Crystal & Symmetry & Case & Theory & Remark & Donor level (+/0) below E$_c$ [eV] \\
\hline
SiSbGe & P2$_1$3, cubic & Ge vacancy & ML-HSE06 hybrid DFT & further charges may be stable & 0.79 \\
KIn$_5$S$_8$ & F$\bar{4}$3m, cubic & K interstitial & ML-r2SCAN with HSE06 band edges & further charges may be stable & 0.03 \\
BaSn(BO3)2 & R-3 & P on B's site & ML-r2SCAN with HSE06 band edges & further charges may be stable & 2.32 \\
HgZn$_2$S$_3$ & Fdd2, orthorhombic & Al on the Zn site & ML-r2SCAN with HSE06 band edges & further charges may be stable & 0.02 \\
CaPdP$_2$O$_7$ & Imma, orthorhombic & Co on the Ca site & ML-r2SCAN with HSE06 band edges & further charges may be stable & 2.59 \\
Sr2YAsO6 & Fm-3m & Y vacancy & ML-r2SCAN with HSE06 band edges & further charges may be stable & 4.65 \\
SrY$_2$Si$_3$O$_{10}$ & P$\bar{1}$, triclinic & Zr on the Y site & ML-HSE06 hybrid DFT & further charges may be stable & 1.29 \\
Ba$_3$(BO$_3$)As & P6$_3$/mmc, hexagonal & S on the As site & ML-HSE06 hybrid DFT & further charges may be stable & 0.14 \\